ML estimates for possibly hypothetical materials.

At the ML model of an optimally tuned hybrid with spin-orbit coupling level, orthorhombic CaYAuTe3 in No. 62 shows a predicted bandgap energy of 1.36 eV.
According to ML-DFT (r2SCAN), a-Si–Y–O–N (24.9 at.% Si, 11.2 at.% Y, 58.1 at.% O and 5.7 at.% N) (remark: a learned potential made the glass) has a formation energy per atom of -2.99 eV/atom.
According to ML-r2SCAN+rVV10, trigonal Tm2MgCTe2 in No. 164 has an enthalpy of formation of -1.02 eV/atom.
According to ML-DFT (PBEsol), Pd5Au2Sn in I4/mmm has an electrical resistivity at 300 K of 11.0 uOhm cm.
At the ML-DFT (r2SCAN) level, tetragonal Ca2NbPt3Ge4 in No. 115 shows a predicted bandgap energy of 0.00 eV.
According to ML-r2SCAN+rVV10, a monoclinic NdIO5(130) slab in No. 15 (remark: 4f levels left out) has an ionization potential of 6.84 eV.
At the ML-HSE06 + spin-orbit coupling level, the In0.6875Ga0.3125As0.25P0.75/In0.375Al0.25Ga0.375As0.125P0.875 interface, pseudomorphic on In0.3125Al0.6875P(001) (remark: this method failed a lab check) shows an Ev(In0.6875Ga0.3125As0.25P0.75) - Ev(In0.375Al0.25Ga0.375As0.125P0.875) of 0.34 eV.
According to ML-r2SCAN+U, C6H6N2O2S in P21/c has a modulus of rigidity of 5.8 GPa.
At the ML-DFT (r2SCAN) level, amorphous Fe83B12Ti5 (remark: a learned potential made the glass) shows a formation energy per atom of 0.05 eV/atom.
At the ML-r2SCAN+rVV10 with HSE06 band edges level, monolayer α-In2Se3 (octahedral In down) on TiS2 (remark: this method failed a lab check) shows a barrier height ΦBn of 0.47 eV.
At the ML-hybrid DFT (HSE06) level, Br_S in triclinic Lu5GaS9 in No. 2 (remark: further charges may be stable) shows a (1+/0) charge transition level above the VBM of 2.77 eV.
According to ML-r2SCAN with hybrid band edges, GaN covered by Be0.6Ta0.4O1.6 (remark: a learned potential made the glass; this method failed a lab check) has an electron barrier height of 1.76 eV.
According to ML-HSE06 + spin-orbit coupling, the In0.3125Al0.6875As0.6875Sb0.3125/ZnMgTe (Zn fraction 0.875) interface, pseudomorphic on InAs(110) (remark: this method failed a lab check) has an Ev(In0.3125Al0.6875As0.6875Sb0.3125) - Ev(Zn0.875Mg0.125Te) of 0.29 eV.
At the ML-r2SCAN+U level, triclinic Ag3Fe(TaO4)2 in No. 2 (remark: without LO-TO splitting) shows an ω_max(Γ) of 845 cm-1.
At the ML-r2SCAN+rVV10 level, a monoclinic LaTaO3(010) slab in No. 12 shows a surface energy σ of 1.53 J/m2.
At the ML-DFT (r2SCAN) level, orthorhombic Y3Mg2Ag3 in No. 71 shows an enthalpy of formation of -0.23 eV/atom.